Estimates, from a fitted model

# ML-estimated band gap [eV]
KAuI3.84Br0.16O12: 2.66
NdCd2SeBrCl4: 3.21
K2Li4S0.75O2.25: 4.11
RbAg2AsSe4: 1.80
Sr0.9Ba0.1SiN2: 4.21
potassium calcium trifluoride: 10.86
SrBiBSeS3: 1.93
NaTa1.9K0.1PS10: 2.01
Na2CdGeSe4: 2.38
Ca2Sb2Se5: 1.19
TaAsSe4: 0.96
cesium mercury indium telluride (CsHg4In5Te12): 1.09
sodium tantalum niobium chloride (NaTa0.95Nb0.05Cl6): 3.17
PbSF: 2.10
neodymium praseodymium iridium oxide (Nd0.55Pr1.45Ir2O7): 0.12
Al3Co2P5: 0.65
rubidium sodium iron oxide (Rb2.55Na0.45FeO3) [C2/m, #12]: 2.51
BaCFInO4 [Pcca, #54]: 4.40
BaLaSb2S6 [P2_1/c, #14]: 1.89
cesium niobium copper telluride (Cs2NbCuTe4): 1.47
cadmium mercury telluride (Cd0.11Hg0.89Te): 0.15
rubidium yttrium cadmium selenide (RbYCdSe3): 2.53
lutetium dysprosium vanadium oxide (Lu0.42Dy0.58VO4): 3.63
Al0.1Ga0.9BiTeO6: 3.53
copper iridium platinum selenide (CuIr1.21Pt0.79Se4): 0.47
Na2S0.99Se0.01: 2.39
Ba0.4Ca0.3Sr0.3Mo0.8W0.2O4: 4.11
ErP2BiSe8: 1.23
cesium sodium zinc selenide (CsNa9Zn2Se7): 2.92
CeOBr: 3.09
potassium tin arsenide (KSn2As3): 0.75
zinc cadmium phosphide (Zn0.32Cd2.68P2): 0.79